Approximate values from a learned model.

Crystal	Symmetry	System	Method	Result
Mg2Ag5Sn	Pbam	(201) surface	ML-BEEF-vdW, on RPBE's structures	O adsorption energy (BEEF-vdW) 0.0 eV
Cr$_{3}$IrMg$_{2}$S$_{8}$	No. 212	(210)-oriented surface	ML-RPBE	energy of adsorption of CO (GGA-RPBE) -1.7 eV
Ni$_{3}$RhSi$_{4}$	No. 31	(010)-oriented surface	ML-RPBE	E$_{ad}$ of S using RPBE -1.0 eV
Ge2Ni3SbO8	R-3m	(01-12) surface	ML-RPBE	energy of adsorption of CO (GGA-RPBE) -0.5 eV
Ba$_{2}$GaNi$_{2}$	No. 166	(0001)-oriented surface	ML-RPBE	E$_{ad}$ of O using RPBE -1.7 eV
Hf4SiGeC6	P-4m2	(001) surface	ML-DFT-r2SCAN	ΔE_H* (r2SCAN) -0.7 eV
TiFeRhGa	F-43m	(100) surface	ML-RPBE	E$_{ad}$ of N using RPBE -1.4 eV
Ta3As4	P63/m	(10-10) surface	ML-BEEF-vdW, on RPBE's structures	O adsorption energy (BEEF-vdW) -2.6 eV
Co$_{4}$Fe$_{3}$V$_{2}$	No. 12	(100)-oriented surface	an ML model of the study of adsorption in HSE06+D4 (starting from r2SCAN's structures)	adsorption energy E$_{ads}$ of CO calculated using HSE06 with the D4 dispersion correction -2.4 eV
GaGe$_{2}$Ru$_{2}$Sr$_{3}$	No. 12	(100)-oriented surface	ML-RPBE	E$_{ad}$ of O using RPBE -1.4 eV
CdCr$_{3}$Tc$_{2}$	No. 123	(001)-oriented surface	an ML model of the study of adsorption in HSE06+D4 (starting from r2SCAN's structures)	adsorption energy ΔE_O calculated with HSE06+D4 0.3 eV
Hf$_{3}$NSi	No. 148	(11$\bar{2}$6)-oriented surface	ML-DFT-r2SCAN	ΔE_H* (r2SCAN) -1.4 eV